Estimates, from a fitted model

For each compound: ML-estimated band gap [electron-volts]; ML-estimated shear modulus [GPa]; ML-estimated formation enthalpy [eV/atom]; ML-estimated bulk modulus [GPa]; ML-estimated coefficient of thermal conductivity [W m⁻¹ K⁻¹]
Cu₆Ge₆H₁₂Se₂₄ = 1.55, 16.0, -0.22, 31, 1.9
BaSiAg2S4 = 2.40, 18.7, -1.06, 50, 0.54
CrPb₀.₃Cu₀.₇O₄ = 1.40, 26.5, -1.45, 58, 2.0
NaGaS₂ = 3.55, 14.7, -1.18, 36, 3.5
MgSi₂N₂O₂ = 6.07, 88, -2.22, 150, 10
RbCd₄Ga₅Te₁₂ = 1.60, 14.0, -0.52, 25, 0.9
Ba₂SrBi₄W₃O₁₈ = 3.39, 47.2, -2.22, 80, 1.1
K₂Ti₃O₇ = 3.37, 46.6, -3.06, 100, 2.8
Na3.96In0.04Hf3Se15 = 1.72, 14.4, -1.02, 29, 1.0
InP₀.₉Sb₀.₁ = 1.12, 32.0, -0.32, 66, 14
Fe₃Ag₂Ge₂Te₈ = 0.53, 15.6, -0.14, 37, 1.1
In0.71Ga0.29As0.56Sb0.44 = 0.31, 28.1, -0.23, 58, 4.4
K₃Cr₃C₁₄O₁₄ = 2.59, 14.9, -1.05, 30, 3.2
Ag₀.₉Cu₀.₁Cl = 2.96, 7.5, -0.66, 42, 0.40
K₂Zn₂Te₃ = 2.45, 11.8, -0.87, 23, 1.0
CsCd4Al5S12 = 3.43, 18.3, -1.19, 35, 1.2
Ba0.67Sr0.33O = 4.45, 41.6, -2.92, 79, 1.9
K₂NaBiCl₆ = 3.21, 9.3, -1.71, 19, 0.59
SbCoO₃ = 2.37, 61, -1.47, 120, 4.7
In13Ag3O21 (Cm) = 2.69, 48.5, -1.67, 160, 6.6
Na₂La₄Cu₄Se₁₁ = 1.23, 23.3, -1.41, 48, 0.9
Y₀.₅La₀.₅SF = 2.76, 48.1, -3.33, 100, 2.3
NaAlCd2Se4 = 2.50, 13.5, -0.94, 42, 1.4
H2NO5Yb = 3.93, 23.9, -1.56, 51, 2.2
CuInS0.29Se1.71 = 1.00, 22.3, -0.52, 58, 2.6
Mg₀.₃₂Cu₀.₆₈TiO₃ = 1.94, 89, -2.61, 190, 3.0
Mg₀.₇₅Ni₀.₂₅SO₄ = 4.78, 46.9, -2.02, 62, 4.1
Ga₀.₆Cu₀.₅S₃.₄ = 2.08, 15.4, -0.40, 29, 2.8
K₄Ta₂PdS₈ = 1.90, 12.5, -1.25, 25, 1.0
CaMnVSbO₇ = 1.84, 47.4, -2.39, 100, 2.3
Y₀.₀₄In₀.₉₆N = 1.17, 56, -0.14, 130, 34
Sr₀.₉₈Hg₀.₀₂Se = 3.84, 29.0, -2.29, 47, 5.2